Estimates for ideal, clean interfaces

Task: estimate the estimated r2SCAN+rVV10 result for Ni(111) grown on Sr2PdO3(001) (remark: this method failed a lab check: work of separation).
Answer: work of separation 0.88 J/m²

Q: What does estimated r2SCAN+rVV10 give for P63/mmc Er(10-10) on Fm-3m YB12(100)?
A: The work of separation is 3.94 J/m².

Q: What does estimated r2SCAN+rVV10 give for ZnTe(111)B grown on BaMg2P2(0001)?
A: The work of separation is 0.88 J/m².

Q: What does estimated r2SCAN+rVV10 give for HfB2(11-20) grown on LaRu2(100)?
A: The work of separation is 4.44 J/m².

Task: estimate the estimated r2SCAN+rVV10 result for monoclinic MoO2(100) grown on Cu(110).
Answer: work of separation 1.56 J/m²

Q: What does estimated r2SCAN+rVV10 give for P63/mmc V2AlC(0001) on P42/mnm SnO2(101) (remark: this method failed a lab check: work of separation)?
A: The work of separation is 4.75 J/m².

Q: What does estimated r2SCAN+rVV10 give for RuP2(010) grown on CaSO4(001)?
A: The work of separation is 0.26 J/m².

Task: estimate the estimated r2SCAN+rVV10 result for Cc Cu2SiSe3(010) on Fm-3m Mg2Ge(110).
Answer: work of separation 0.99 J/m²

Q: What does estimated r2SCAN+rVV10 give for Ta(100) grown on InGaAs2(001) [zincblende (100)] (remark: this method failed a lab check: work of separation)?
A: The work of separation is 3.09 J/m².

Q: What does estimated r2SCAN+rVV10 give for ScSe(100) grown on CsPbF3(100) (remark: this method failed a lab check: work of separation)?
A: The work of separation is 0.55 J/m².

Task: estimate the estimated r2SCAN+rVV10 result for InSb(111)A grown on CsS(010).
Answer: work of separation 0.4 J/m²

Q: What does estimated r2SCAN+rVV10 give for K(110) grown on CaZnF4(101) (remark: this method failed a lab check: work of separation)?
A: The work of separation is 0.84 J/m².

Task: estimate the estimated r2SCAN+rVV10 result for LuTaO4(11-1) grown on OsSi(100).
Answer: work of separation 1.45 J/m²

Q: What does estimated r2SCAN+rVV10 give for TiN(100) grown on MnSb(10-10)?
A: The work of separation is 0.8 J/m².

Task: estimate the estimated r2SCAN+rVV10 result for Mo3B2(100) grown on TbPO4(110) (remark: this method failed a lab check: work of separation).
Answer: work of separation 1.46 J/m²

Task: estimate the estimated r2SCAN+rVV10 result for PtSn2(110) grown on MoP(10-10).
Answer: work of separation 1.46 J/m²

Task: estimate the estimated r2SCAN+rVV10 result for Mg3Sb2(0001) grown on zinc-blende BN(111)A.
Answer: work of separation 1.72 J/m²

Q: What does estimated r2SCAN+rVV10 give for ThP(100) grown on FeRh(110)?
A: The work of separation is 2.32 J/m².

Task: estimate the estimated r2SCAN+rVV10 result for SiTe2(0001) grown on Ca3SiO(100) (remark: this method failed a lab check: work of separation).
Answer: work of separation 1.27 J/m²

Task: estimate the estimated r2SCAN+rVV10 result for Fm-3m PbS(100) on P-4m2 AlInAs2(001) [zincblende (100)].
Answer: work of separation 0.75 J/m²

Q: What does estimated r2SCAN+rVV10 give for Yb(100) grown on ZrGe2(010)?
A: The work of separation is 2.71 J/m².

Task: estimate the estimated r2SCAN+rVV10 result for P4/mmm NbRu(101) on Fm-3m ZrN(100).
Answer: work of separation 2.95 J/m²

Task: estimate the estimated r2SCAN+rVV10 result for Pna21 MgSiN2(010) on R-3 MgTiO3(01-12).
Answer: work of separation 3.29 J/m²

Task: estimate the estimated r2SCAN+rVV10 result for NaMgF3(101) grown on La2Sn2O7(100).
Answer: work of separation 0.94 J/m²

Task: estimate the estimated r2SCAN+rVV10 result for PtCoO2(0001) grown on LaRu2(111).
Answer: work of separation 4.7 J/m²

Q: What does estimated r2SCAN+rVV10 give for Co(0001) on IrSi(011) (MnP structure) (remark: this method has passed no lab check, and failed one on pairs that react)?
A: The work of separation is 3.52 J/m².

Q: What does estimated r2SCAN+rVV10 give for PrMg(110) grown on Ti5Se4(100)?
A: The work of separation is 1.19 J/m².

Task: estimate the estimated r2SCAN+rVV10 result for CuAl2(101) grown on ScAlN2(100) [wurtzite (11-20)] (remark: this method failed a lab check: work of separation).
Answer: work of separation 1.95 J/m²

Task: estimate the estimated r2SCAN+rVV10 result for Ba2PbO4(001) grown on ZrCoBi(110).
Answer: work of separation 2.18 J/m²

Q: What does estimated r2SCAN+rVV10 give for Ti4O5(001) grown on cubic TaN(100)?
A: The work of separation is 1.76 J/m².

Task: estimate the estimated r2SCAN+rVV10 result for R-3m Bi4Se3(0001) on Pnma SrV2O6(100) (remark: this method failed a lab check: work of separation).
Answer: work of separation 0.32 J/m²

Q: What does estimated r2SCAN+rVV10 give for SiO2(101) [I-42d] grown on CuGaS2(101)?
A: The work of separation is 1.73 J/m².